Ag3SbS4 (I-42m), at 300 K / ML-r²SCAN / isotopically pure lattice thermal conductivity: 0.4 W m⁻¹ K⁻¹